# Estimates from a network trained on simulations for real and hypothetical materials (not first-principles results)

Carbon in an interstitial position in Bi2O2Te (space group I4/mmm, tetragonal) was studied in an ML model of the study of a defect (r2SCAN, against HSE06's band edges) (remark: further charges may be stable), where its defect's formation energy in mid-gap, under the growth that favours it equals 3.9 eV.
the PbTiO3/LaGa0.5Y0.5O3 heterojunction, strained to Ba0.5Sr0.5Zr0.75Sn0.25O3 (001) was studied in an ML model of a dielectric-dependent hybrid + SOC (remark: this method failed a lab check), where its electron barrier from the first layer into the second equals 3.2 eV.
C6H18Sn2Te (space group C2/c) was studied in ML-r2SCAN+rVV10, where its formation energy equals -0.1 eV per atom.
Within ML-r2SCAN+rVV10, BiPdLi (space group F-43m, cubic) is found to have a shear modulus of 16 GPa.
Within ML-r2SCAN+rVV10, CdHg3K4Rb4Te4 (space group C2/m, monoclinic) is found to have a bulk modulus of 16 GPa.
monolayer MoSi2N4 on TaC(100) was studied in ML-r2SCAN+rVV10 with HSE06 band edges (remark: this method failed a lab check), where its electron barrier equals 0.0 eV.
Ge0.9375Sn0.0625/Zn0.8125Mg0.1875S0.1875Se0.8125 on GaAs(001) was studied in ML-HSE06 + SOC (remark: this method failed a lab check), where its electron barrier from the first layer into the second equals 0.2 eV.
ZnAg(100) (space group Fd-3m, cubic) was studied in ML-r2SCAN, where its surface energy equals 1.0 J/m².
the interface between Pt3Pd and amorphous HfO2 was studied in ML-r2SCAN (remark: a learned potential made the glass; this method failed a lab check), where its effective work function equals 5.1 eV.
The cadmium vacancy in Ni4CdO5 (space group I-4m2, tetragonal) (in the growth that favours it most) was studied in ML-r2SCAN with HSE06 band edges (remark: further charges may be stable), where its formation energy with Fermi level in mid gap equals 1.2 eV.
amorphous Ni91Sn9 oxide was studied in ML-r2SCAN+rVV10 (remark: a learned potential made the glass), where its Young's modulus equals 108 GPa.
Within ML-r2SCAN, amorphous arsenic-sulfur (17 at.% As and 83 at.% S) (remark: a learned potential made the glass) is found to have a static dielectric constant of 5.9.
Mg2SnSi(SO4)6 (space group R3) was studied in ML-HSE06, where its estimated band gap equals 5.3 eV.
L12 ScRh3(111) on a tetragonal BaTe2(101) substrate was studied in ML-r2SCAN+rVV10 with HSE06 band edges (remark: this method failed a lab check), where its electron barrier equals 0.8 eV.
MnRh2Se4 (space group C2/m) was studied in ML-HSE06, where its electron effective mass equals 0.5 electron masses.
Within ML-r2SCAN+rVV10, PbRhBa (space group Pnma, orthorhombic) is found to have a formation energy of -0.4 eV per atom.
Within ML-r2SCAN, a neutral Pr vacancy in PrPb2B6 (space group Immm) (Pr-rich) is found to have a formation energy of 3.9 eV.
Ti3Pd5 on H-terminated diamond(111) was studied in ML-r2SCAN with HSE06 band edges (remark: this method failed a lab check), where its electron barrier equals 4.5 eV.
Within ML-r2SCAN, RuPt7N16 (space group R-3, rhombohedral) is found to have a plasma frequency of 3.0 eV.
Within ML-r2SCAN+rVV10, Bi3Ga2GdSr2 (space group Fmmm, orthorhombic) is found to have a plasma frequency of 2.4 eV.
Within ML-r2SCAN+rVV10, Fr2CrSe2 (space group Ibam) is found to have a bulk modulus of 20 GPa.
orthorhombic TlI(010)/cubic CuI(110) was studied in ML-r2SCAN+rVV10 with HSE06 band edges, where its valence offset (film less substrate) equals -0.6 eV.
Pb6Zr16Y9N8O13 (space group P-3m1, trigonal) was studied in ML-r2SCAN+rVV10, where its bulk modulus equals 135 GPa.
cubic AlAs(110)/cuprite Cu2O(110) was studied in ML-r2SCAN+rVV10 with HSE06 band edges, where its valence offset (film less substrate) equals 0.2 eV.
Within ML-r2SCAN, amorphous Te-Al-Bi-O (cation ratio Te:Al:Bi = 66:27:7) (remark: a learned potential made the glass) is found to have a static dielectric constant of 16.
Within ML-r2SCAN with HSE06 band edges, a germanium-for-phosphorus substitution in PtP2 (space group Pa-3, cubic) (in the growth that favours it most) (remark: further charges may be stable) is found to have a formation energy with Fermi level in mid gap of 0.1 eV.
Within ML-r2SCAN, Al2Hf2Ti3 (space group I4/mmm, tetragonal) is found to have a formation energy of -0.2 eV per atom.
BeFe3Sc3Si2 (space group P-62m, hexagonal) was studied in ML-r2SCAN, where its shear modulus equals 67 GPa.
ScFeSr2AsO3 (space group P4/nmm, tetragonal) (temperature: 300) was studied in ML-r2SCAN, where its mean lattice thermal conductivity with one isotope of each element at 300 K by the Boltzmann equation in r2SCAN equals 4 W/(m K).
Interstitial Zn in ZnS (space group Fm-3m) was studied in ML-HSE06 (remark: further charges may be stable), where its transition level above valence band (+1/0) equals 1.4 eV.
Within ML-r2SCAN with hybrid band edges, amorphous Si0.8Zr0.2O2 on SiGe (remark: a learned potential made the glass; this method failed a lab check) is found to have an electron barrier of 3.1 eV.
Within ML-HSE06, MgBe4Te4S (space group R3m) is found to have an estimated band gap of 2.7 eV.